Rough figures, taken from calculations and perturbed at random

diamond-cubic Si, Sn hopping between interstitial positions, net charge 0 | approximate DFT (r2SCAN) (remark: In r2SCAN a form with the displaced host atom further from the guest, or the host further rearranged, lies up to 0.1 eV below the lowest compact form) | migration barrier (in all three dimensions): 0.04 eV
monoclinic HfO₂ (space group P2₁/c), N(O)-Y(Hf) associate | approximate hybrid DFT (HSE06) (remark: the host may rearrange around N_O–Y_Hf(+5); N_O–Y_Hf(+5) may not be converged) | transition level above valence band (+5/+4): 0.1 eV
theta-Al₂O₃, F(O)-V(O) associate | approximate hybrid DFT (HSE06) | binding energy (positive if they attract) (F_O(-1) + v_O(0) → F_O–v_O(-1)): 0.43 eV
wurtzite AlN, Ca(Al)-Sc(Al) associate | approximate hybrid DFT (HSE06) | binding energy (positive if they attract) (Ca_Al(-1) + Sc_Al(0) → Ca_Al–Sc_Al(-1)): -0.07 eV
Ge (space group Fd-3m), B migration by the vacancy mechanism, diamond-cubic, on Ge's site, paired with a vacancy of Ge, charge -2, unpaired electrons: 1 | approximate DFT (r2SCAN) (remark: The search reached its limit of time before it had tried every likely hop, so a lower path is likelier than usual; At the lowest form or the saddle a carrier is only weakly bound, and spreads over much of the supercell) | migration barrier (in all three dimensions): 2.17 eV
HfSiO4 (space group I41/amd), F on O's site next to N on O's site | approximate hybrid DFT (HSE06) (remark: the host may rearrange around F_O–N_O(-2); the host may rearrange around F_O(-1)) | binding energy (positive if they attract) (F_O(-1) + N_O(-1) → F_O–N_O(-2)): -0.92 eV
MgO (space group Fm3̄m), Ga(Mg)-Hᵢ associate | approximate hybrid DFT (HSE06) | binding energy (positive if they attract) (between neutral defects): 2.86 eV
alpha-quartz SiO₂ (space group P3₂21), C(O)-Sn(Si) associate | approximate hybrid DFT (HSE06) (remark: C_O–Sn_Si(-2) has rearranged away from the named sites) | binding energy (positive if they attract) (C_O(-2) + Sn_Si(0) → C_O–Sn_Si(-2)): 1.01 eV